Surrogate-model predictions

VTc(100)/Ti$_3$SiC$_2$(10$\bar{1}$2) junction by ML-predicted r2SCAN+rVV10 => work of separation 4.81 J/m²
Y$_5$Si$_3$(10$\bar{1}$0)/HfSi(110) junction by ML-predicted r2SCAN+rVV10 => work of separation 2.37 J/m²
ThRh$_3$(111)/rhombohedral Ga$_2$O$_3$(0001) junction by ML-predicted r2SCAN+rVV10 (remark: this method failed a lab check: work of separation) => work of separation 2.15 J/m²
P6/mmm NbB2(0001) on Pmmn CuTe(001) by ML-predicted r2SCAN+rVV10 => work of separation 2.2 J/m²
K2NiF4-type Sr$_2$TiO$_4$(001)–Li(110) interface by ML-predicted r2SCAN+rVV10 (remark: this method failed a lab check: a work of adhesion's change between two substrates) => work of separation 1.04 J/m²
CaTi$_2$O$_4$(001)/BP(100) junction by ML-predicted r2SCAN+rVV10 (remark: this method failed a lab check: work of separation) => work of separation 1.98 J/m²
Fd-3m ZrW2(110) on P63/mmc Lu(0001) by ML-predicted r2SCAN+rVV10 => work of separation 3.77 J/m²
ScGe(010)/VRh$_3$(111) junction by ML-predicted r2SCAN+rVV10 => work of separation 3.35 J/m²
MgBe$_2$N$_2$(0001)/MgNb$_2$O$_6$(100) junction by ML-predicted r2SCAN+rVV10 => work of separation 1.33 J/m²
I4/mcm CuAl2(211) on P21/m PbTi3O7(001) by ML-predicted r2SCAN+rVV10 (remark: this method failed a lab check: work of separation) => work of separation 1.34 J/m²
Au(111) on WSi-ended W5Si3(110) (W5Si3 structure) by ML-predicted r2SCAN+rVV10 (remark: this method has passed no lab check, and failed one on pairs that react) => work of separation 3.4 J/m²
wurtzite-type GaN(11$\bar{2}$0)–Ti(0001) interface by ML-predicted r2SCAN+rVV10 (remark: this method failed its lab check) => work of separation 3.58 J/m²
Bi$_2$Ru$_2$O$_7$(111)/In$_2$Si$_2$O$_7$(010) junction by ML-predicted r2SCAN+rVV10 (remark: this method failed a lab check: work of separation) => work of separation 1.59 J/m²
FePd(101)/Ti$_8$C$_5$(01$\bar{1}$5) junction by ML-predicted r2SCAN+rVV10 => work of separation 3.27 J/m²
Pnma PdSi(101) on Fm-3m TaN(100) by ML-predicted r2SCAN+rVV10 => work of separation 2.07 J/m²
Pm-3m Ca3BiN(110) on I4/mmm Li2CN2(101) by ML-predicted r2SCAN+rVV10 => work of separation 0.45 J/m²
P4/mmm MnAl(001) on Fm-3m Rb2Se(111) by ML-predicted r2SCAN+rVV10 (remark: this method failed a lab check: work of separation) => work of separation 0.27 J/m²
tetragonal YSi$_2$(001)/ZnSb(010) junction by ML-predicted r2SCAN+rVV10 (remark: this method failed a lab check: work of separation) => work of separation 1.18 J/m²
Cmcm TiSi2(021) on Fm-3m Ca(111) by ML-predicted r2SCAN+rVV10 => work of separation 2.27 J/m²
SrAg$_5$(0001)/Zn$_2$PN$_3$(100) junction by ML-predicted r2SCAN+rVV10 (remark: this method failed a lab check: work of separation) => work of separation 1.21 J/m²
TcP$_3$(100)/KCl(100) junction by ML-predicted r2SCAN+rVV10 => work of separation 0.25 J/m²
CoSi$_2$(111)/WB(001) junction by ML-predicted r2SCAN+rVV10 => work of separation 3.44 J/m²
Rh(111) on Sn-ended Ti2SnC(0001) (211 MAX structure) by ML-predicted r2SCAN+rVV10 (remark: this method has passed no lab check, and failed one on pairs that react) => work of separation 3.75 J/m²
LaMg$_3$(111)/NiSi$_2$(111) junction by ML-predicted r2SCAN+rVV10 => work of separation 2.46 J/m²
NiMnSb(100)/Ag$_2$SiS$_3$(001) junction by ML-predicted r2SCAN+rVV10 (remark: this method failed a lab check: work of separation) => work of separation 1.52 J/m²
R32 Ni3Se2(10-11) on R-3m PdCoO2(0001) by ML-predicted r2SCAN+rVV10 => work of separation 2.99 J/m²
TaN-terminated TaN(10$\bar{1}$1) (tungsten carbide type)–Ce(111) interface by ML-predicted r2SCAN+rVV10 (remark: this method has passed no lab check, and failed one on pairs that react) => work of separation 3.5 J/m²
B-terminated rhombohedral MoB2-type MoB$_2$(0001)–TiN(001) interface by ML-predicted r2SCAN+rVV10 (remark: this method has passed no lab check, and failed one on pairs that react) => work of separation 2.24 J/m²
Rb$_2$HgO$_2$(110)/HfSe$_3$(001) junction by ML-predicted r2SCAN+rVV10 => work of separation 0.26 J/m²
R-3c IrF3(10-11) on R-3c AlF3(01-12) by ML-predicted r2SCAN+rVV10 => work of separation 0.32 J/m²
Zr$_5$Si$_3$(10$\bar{1}$0)/RhTe(10$\bar{1}$0) junction by ML-predicted r2SCAN+rVV10 => work of separation 2.8 J/m²
LaPb$_3$(111)/Al(100) junction by ML-predicted r2SCAN+rVV10 => work of separation 1.36 J/m²